Estimated by a model fitted to DFT

rhombohedral Ni₃Se₂(101̄1) deposited on tetragonal Y₂BiO₂(001) by surrogate r2SCAN+rVV10 → work per unit area to separate the interface into two free surfaces 2.3 J/m²
I4/m Ti5Se4(110) on Fm-3m RbBr(100) by surrogate r2SCAN+rVV10 (remark: this method failed a lab check: work of separation) → work per unit area to separate the interface into two free surfaces 0.3 J/m²
tetragonal InGaSb₂(100) [zincblende (110)] deposited on cubic LaP(100) by surrogate r2SCAN+rVV10 → work per unit area to separate the interface into two free surfaces 0.9 J/m²
tetragonal Zr₂Ni(110) deposited on orthorhombic MoP₂(010) by surrogate r2SCAN+rVV10 → work per unit area to separate the interface into two free surfaces 4 J/m²
delafossite CuCrO₂(11̄02) deposited on orthorhombic GeSe(100) by surrogate r2SCAN+rVV10 → work per unit area to separate the interface into two free surfaces 0.6 J/m²
cubic SrHg(110) deposited on hexagonal Pm(0001) by surrogate r2SCAN+rVV10 → work per unit area to separate the interface into two free surfaces 1.6 J/m²
hexagonal YGa₂(112̄0) deposited on hexagonal NbSi₂(0001) by surrogate r2SCAN+rVV10 → work per unit area to separate the interface into two free surfaces 2.9 J/m²
fcc Cu(110) deposited on tetragonal ZrSiS(001) by surrogate r2SCAN+rVV10 → work per unit area to separate the interface into two free surfaces 1.5 J/m²
CaCu5-type YCo₅(101̄0) deposited on tetragonal Nb₄O₅(100) by surrogate r2SCAN+rVV10 → work per unit area to separate the interface into two free surfaces 4.4 J/m²
Pnma Ir2Si(100) on I4/mmm K2MgH4(001) by surrogate r2SCAN+rVV10 (remark: this method failed a lab check: work of separation) → work per unit area to separate the interface into two free surfaces 1.7 J/m²
MAX-phase Ti₂AlN(101̄0) deposited on rhombohedral CuAlO₂(011̄2) by surrogate r2SCAN+rVV10 (remark: this method failed a lab check: work of separation) → work per unit area to separate the interface into two free surfaces 0.9 J/m²
cubic Nb₃Pt(111) deposited on cubic K₂SnCl₆(111) by surrogate r2SCAN+rVV10 (remark: this method failed a lab check: work of separation) → work per unit area to separate the interface into two free surfaces 1.8 J/m²